Machine-learning estimates, not calculations

| crystal | symmetry | system | functional | remark | result |
|---|---|---|---|---|---|
| carbon (C) | No. 227 | O-F pair (O_C–F_C) | ML-estimated hybrid DFT (HSE06) | shallow levels aren't counted | (-1/-2) double acceptor level above the valence band 5.02 eV |
| hafnium oxide (HfO2) | No. 29 | Ti-Mn pair (Ti_Hf–Mn_Hf) | ML-predicted hybrid DFT (HSE06) | - | association energy (> 0 is attractive) for (Mn_Hf–Ti_Hf)′′′′′ from Mn_Hf′′′ + Ti_Hf′′ -0.72 eV |
| 4H-silicon carbide | No. 186 | Mn-H pair (Mn_i–H_i) | ML-predicted hybrid DFT (HSE06) | - | association energy (> 0 is attractive) for (H_i–Mn_i)^× from H_i′ + Mn_i^• 1.7 eV |
| aluminum nitride (AlN) | - | N-C pair (N_i–C_N) | ML-predicted hybrid DFT (HSE06) | - | association energy (> 0 is attractive) for (C_N–N_i)^•• from C_N^• + N_i^• 3.13 eV |
| HfSiO4 | I41/amd | La on Hf's site next to a vacancy of Si | ML-predicted hybrid DFT (HSE06) | - | association energy (> 0 is attractive) for (La_Hf–V_Si)′′ from La_Hf′ + V_Si′ 0.49 eV |
| cubic indium oxide | - | Zr-As pair (Zr_In–As_In) | ML-estimated hybrid DFT (HSE06) | - | association energy (> 0 is attractive) for (As_In–Zr_In)^••• from As_In^•• + Zr_In^• -0.44 eV |
| silicon (Si) | - | Cr-Se pair (Cr_i–Se_Si) | surrogate hybrid DFT (HSE06) | shallow levels aren't counted | (+1/0) donor level above the valence band 1.03 eV |
| cubic yttrium oxide | - | vacancy-Na pair (V_O–Na_Y) | surrogate hybrid DFT (HSE06) | shallow levels aren't counted | (0/-1) acceptor level below the conduction band 1.78 eV |
| β-silicon nitride | - | interstitial Pt (Pt_i) diffusion, doubly positive | surrogate DFT (r2SCAN) | - | migration barrier 0.68 eV |
| alpha-Al2O3 | R-3c | Ca on Al's site next to interstitial Li | ML-hybrid DFT (HSE06) | - | association energy (> 0 is attractive) for neutral defects 7.66 eV |
| zinc-blende Si0.5Ge0.5 | - | vacancy-Sn pair (V_Ge–Sn_Ge), an ordered alloy | ML-estimated hybrid DFT (HSE06) | shallow levels aren't counted | (-1/-2) double acceptor level below the conduction band 0.38 eV |
| calcium fluoride (CaF2) | No. 225 | Ca-In pair (Ca_i–In_Ca) | ML-estimated hybrid DFT (HSE06) | - | association energy (> 0 is attractive) for n-type limit, EF = Ec 1.24 eV |